Surrogate-model predictions

estimated HSE06 run on wurtzite GaN [P63mc], nearest-neighbor pair of rhenium at a gallium site and arsenic substituting for nitrogen finished: binding energy (positive if they attract) (Fermi level at the valence band's top) = -0.01 eV
ML-predicted HSE06 hybrid DFT run on β-Ga2O3 [#12], O-site vacancy neighboring vanadium in an interstitial position finished: binding energy for neutral defects (positive means attraction) = 0.69 eV
estimated HSE06 run on monoclinic ZrO2 [P21/c], nearest-neighbor pair of an extra, interstitial O atom and Sn replacing a Zr atom (remark: shallow levels aren't counted) finished: E_C − ε(-2/-4) = 0.88 eV
ML-HSE06 run on zinc-blende GaSb, B on Ga's site next to Si on Sb's site finished: binding energy (positive if they attract) (Fermi level at the valence band's top) = -0.13 eV
ML-r2SCAN run on Si, +1 state of Sc in interstitial configuration, diamond-cubic finished: migration energy = 1.57 eV
surrogate HSE06 run on rhombohedral LaAlO3, gallium at an aluminum site beside substitutional boron on the lanthanum sublattice finished: binding energy evaluated at mid-gap = 0.12 eV
estimated r2SCAN run on In2O3 [Ia-3], Fe_In–V_In complex with charge +2, bixbyite finished: rate-limiting migration barrier = 2.58 eV
ML-predicted HSE06 run on wurtzite AlN [P63mc], nearest-neighbour configuration of one Ca atom in place of a host Al atom and an interstitial Al atom finished: energy gain upon Ca_Al(-1) + Al_i(+3) → Ca_Al–Al_i(+2) = 2.86 eV